Surrogate-model predictions

InGaZnO4, interstitial Ta atoms, q = +3, ordered crystalline by surrogate r2SCAN => energy barrier for diffusion (excluding formation) 1.1 eV